Estimates for ideal, clean interfaces

When cubic AuZn(110)/rhombohedral Ti<sub>5</sub>Al<sub>2</sub>C<sub>3</sub>(0001) is calculated with estimated r²SCAN+rVV10, the work per unit area to separate the interface into two free surfaces is 3.84 J/m^2. When V(110) on PbWO4(101) (scheelite structure) is calculated with estimated r²SCAN+rVV10 (remark: this method failed a lab check: a work of adhesion's change between two substrates), the reversible work per unit area to separate the interface into two free surfaces is 2.14 J/m^2. When face-centered cubic aluminum(110)/double perovskite tricalcium tungstate (10-1) is calculated with estimated r²SCAN+rVV10 (remark: this method failed a lab check: work of separation), the work per unit area to separate the interface into two free surfaces is 1.62 J/m^2. We ran estimated r²SCAN+rVV10 on I4/mmm In(110) on Pm-3m ThTe(111) and found that its work per unit area to separate the interface into two free surfaces is 1.93 J/m^2. When Ibam Ba2ZnBi2(010) on Fm-3m Cs2SnCl6(110) is calculated with estimated r²SCAN+rVV10, the work per unit area to separate the interface into two free surfaces is 0.66 J/m^2. We ran estimated r²SCAN+rVV10 on I4/mmm CaO2(001) on Fm-3m MgO(100) and found that its work per unit area to separate the interface into two free surfaces is 0.46 J/m^2. When Fm-3m ThO2(111) on P42/mmc PtS(110) is calculated with estimated r²SCAN+rVV10, the work per unit area to separate the interface into two free surfaces is 0.75 J/m^2. When cubic actinium dihydride (111)/cubic nickel monoaluminide (111) is calculated with estimated r²SCAN+rVV10, the work per unit area to separate the interface into two free surfaces is 2.91 J/m^2. We ran estimated r²SCAN+rVV10 on hexagonal palladium monotelluride (0001)/monoclinic tantalum triselenide (10-1) and found that its work per unit area to separate the interface into two free surfaces is 0.7 J/m^2. When tetragonal Ti<sub>5</sub>Te<sub>4</sub>(110)/cubic Laves phase YRh<sub>2</sub>(100) is calculated with estimated r²SCAN+rVV10, the work per unit area to separate the interface into two free surfaces is 1.79 J/m^2. When hexagonal NbAu<sub>2</sub>(10-11)/W5Si3-type pentavanadium trisilicide (101) is calculated with estimated r²SCAN+rVV10, the work per unit area to separate the interface into two free surfaces is 3.52 J/m^2. We ran estimated r²SCAN+rVV10 on Pm-3m HoTl(111) on Pmmn CuTe(001) and found that its work per unit area to separate the interface into two free surfaces is 1.43 J/m^2. When tetragonal indium bismuthide (001)/orthorhombic scandium monogermanide (001) is calculated with estimated r²SCAN+rVV10, the work per unit area to separate the interface into two free surfaces is 0.89 J/m^2. When Cu3Au-type VIr<sub>3</sub>(111)/cubic ZrRu(100) is calculated with estimated r²SCAN+rVV10, the work per unit area to separate the interface into two free surfaces is 4.86 J/m^2. When face-centered cubic gold(110)/cubic BaMoO<sub>3</sub>(100) is calculated with estimated r²SCAN+rVV10, the work per unit area to separate the interface into two free surfaces is 1.53 J/m^2. When cubic actinium dihydride (111)/monoclinic bismuth vanadate (010) is calculated with estimated r²SCAN+rVV10 (remark: this method failed a lab check: work of separation), the work per unit area to separate the interface into two free surfaces is 1.9 J/m^2.